Neural-network predictions for real and hypothetical materials (not simulated directly):

1. Hg3Zn4Se7 in #173: ML-DFT-r2SCAN effective mass of electrons 0.079 m_0
2. Sb2B4O8(C2O4) in #1: ML-r2SCAN+rVV10 effective mass of electrons 5.6 m_0
3. Zr(NO4)F in #42: ML-DFT-r2SCAN effective mass of electrons 3.1 m_0
4. V3ReW3O17 in C2: ML-r2SCAN+U effective mass of electrons 3.8 m_0
5. Ba2LuInTe5 in #36: ML-r2SCAN+rVV10 effective mass of electrons 0.268 m_0
6. Y2TeF4 in #6: ML-DFT-r2SCAN effective mass of electrons 1.48 m_0
7. Na6Li4S5O20 in #186: ML-DFT-r2SCAN effective mass of electrons 0.63 m_0
8. Rb2PdO2 in #63: ML-r2SCAN+rVV10 effective mass of electrons 5.1 m_0
9. NaSi3As3 in P63/m: ML-r2SCAN+rVV10 effective mass of electrons 0.46 m_0
10. Li2Mn7VB2P2O18 in #165: ML-r2SCAN+U effective mass of electrons 12.2 m_0
11. Cs3K7Li3NbF18 in Pbam: ML-DFT-r2SCAN effective mass of electrons 34 m_0
12. Pb3I8Cl4 in Pmmn: ML-r2SCAN+rVV10 effective mass of electrons 0.68 m_0
13. BaSeSiO5 in #15: ML-r2SCAN+U effective mass of electrons 2.03 m_0
14. Pb2TiO6 in Pbcn: ML-DFT-r2SCAN effective mass of electrons 0.35 m_0
15. CsCrGeTe3 in #11: ML-HSE06 with spin-orbit coupling where it matters, over all directions effective mass of electrons 0.72 m_0
16. AcZrO2N in #7: ML-HSE06 with spin-orbit coupling where it matters, over all directions effective mass of electrons 0.64 m_0